Approximate values: calculated results with some random noise added.

For the diffusion activation energy of diffusion of Ir-site Sn via Ir vacancies in iridium, approximate r2SCAN yields about 3.62 eV.
The short answer is that the approximate r2SCAN diffusion activation energy for diffusion of Ta-site vanadium via Ta vacancies in bcc tantalum (Im-3m, No. 229) is about 4.00 eV.
The table lists the approximate r2SCAN diffusion activation energy for diffusion of Rh-site Mg via Rh vacancies in rhodium as about 4.19 eV.
Based on approximate r2SCAN, the diffusion activation energy for diffusion of Au-site Al via Au vacancies in gold is estimated at about 0.8 eV.
For diffusion of Al-site Pd via Al vacancies in aluminum, we find the approximate r2SCAN diffusion activation energy to be about 1.58 eV.
For a system consisting of diffusion of W-site Mn via W vacancies in tungsten, the approximate r2SCAN diffusion activation energy is 5.04 eV.
The value we adopt for the approximate r2SCAN diffusion activation energy of diffusion of Rh-site Ag via Rh vacancies in rhodium is 2.72 eV.
The approximate r2SCAN value of the diffusion activation energy for diffusion of Cu-site Ni via Cu vacancies in copper is 2.08 eV.
The diffusion activation energy obtained with approximate r2SCAN for diffusion of Pt-site Ge via Pt vacancies in platinum is about 1.3 eV.
Method: approximate r2SCAN; property: diffusion activation energy; structure: Al migration by the vacancy mechanism in Ir (Fm-3m, fcc, on Ir's site, paired with a vacancy of Ir); value: 4.38 eV.
For diffusion of Pt-site Si via Pt vacancies in platinum (remark: The final single points moved r2SCAN's barrier by -0.10 eV, so it depends on the k-points, or on which electronic state a run finds), the diffusion activation energy at the approximate r2SCAN level of theory is 0.9 eV.
With the approximate r2SCAN functional, the diffusion activation energy for diffusion of Rh-site Ta via Rh vacancies in rhodium works out to 3.6 eV.
